Surrogate-model predictions for possibly hypothetical materials:

* Rb2TeF7 (C2/c): ML-r²SCAN me* 12 m_0
* monoclinic Na₂H₂Pb₂O₆·6H₂O (C2/c, #15): ML-r2SCAN+rVV10 me* 0.6 m_0
* triclinic C₁₆H₂₂Br₂N₂ (P1̄, #2): ML-r2SCAN+rVV10 me* 5 m_0
* triclinic Be1 Hf2 In2 Se6 Te2 (P1̄, #2), carriers: electrons: ML-HSE06 with spin-orbit coupling where it matters, over all directions me* 0.6 m_0
* tetragonal Ca2 Cl2 Co1 O2 (I4/mmm, #139): ML-r2SCAN+U me* 7 m_0
* orthorhombic C₂H₆GaI₃Se (Pbcm, #57): ML-r2SCAN+rVV10 me* 0.9 m_0
* Sr6TeSe3S2 (C2/m): ML-r2SCAN+rVV10 me* 0.4 m_0
* orthorhombic Bi3 Se6 Y1 (Pnnm, #58): ML-r2SCAN+rVV10 me* 0.4 m_0